Surrogate-model predictions

P42/mnm IrO2(110) on Pm-3m BaMoO3(100) by estimated r²SCAN+rVV10 → work of separation 2.72 J/m²